ML-PBEsol gives Ag1 O11 Sb3 Y2 (space group Pn-3, no. 201) a V/N of 12.7 Å3/atom. ML-r2SCAN gives CaRh5 (space group P6/mmm) a V/N of 16.5 Å3/atom. ML-r2SCAN gives HfTi2Zn3 (space group P4/mmm) a V/N of 16.0 Å3/atom. ML-r2SCAN gives ordered Cs0.625Rb0.375F (space group R-3m, no. 166) a V/N of 25.5 Å3/atom.